compound & symmetry & case & theory & remark & result \\
\hline
(H$_3$O)LiSO$_4$ & Pna2$_1$ & Co$_{Li}$ & ML-r2SCAN with HSE06 band edges & further charges may be stable & E(0/+1) - E$_{VBM}$ 5.17 eV \\
Ca$_3$SnTe$_4$ (010) surface & Cmmm & - & an ML model of the study of adsorption in HSE06 (starting from r2SCAN+rVV10's structures) & - & energy of adsorption of CO from the Heyd–Scuseria–Ernzerhof (HSE06) functional -0.38 eV \\
CaAg10Au2 & Fmmm & - & ML-r²SCAN & - & ħω_p (r²SCAN) 5.95 eV \\
LaMg$_3$(111) (Fm-3m)/alumina(0001) (R-3c) & - & - & ML-r2SCAN+rVV10 & this method failed a lab check & work of separation per unit area 2.02 J/m^2 \\